monoclinic Ge2MoS7 in Pc, temperature: 300
functional: ML-DFT (r2SCAN)
r2SCAN-BTE orientationally averaged lattice thermal conductivity at 300 K in the isotopically pure limit: 1.98 W m-1 K-1

amorphous Si47Ge26P15Ni12 oxide
functional: ML-r²SCAN+rVV10
remark: a learned potential made the glass
ρ: 2.87 g/cm3